formula; symmetry; case; theory; remark; ε(+/0) − E_v [eV]
AgCu2PSe4; I-42m; Sr_Ag; ML-DD-RSH-CAM; further charges may be stable; 1.5
monocalcium aluminate; Cmcm; V_O; ML-DD-RSH-CAM; further charges may be stable; 5.5
Lu(SeO3)F; P21/m; H_i; ML-HSE; further charges may be stable; 2.9
Ca2PrTlI2O12; P-1; Pb_Tl; ML-HSE; "further charges may be stable; 4f levels left out"; 2.3
Mg2TeSe; Cm; Pt_Mg; ML-r2SCAN+rVV10 with HSE06 band edges; further charges may be stable; 0.6
Zn5Te4S; R3m; Te_Zn; ML-r2SCAN with HSE06 band edges; further charges may be stable; 0.2
zircon-type holmium arsenate; -; Te_As; ML-DD-RSH-CAM; "further charges may be stable; 4f levels left out"; 5.4
hafnium zirconium oxide HfZr3O8; P1; F_O; ML-HSE; further charges may be stable; 5.1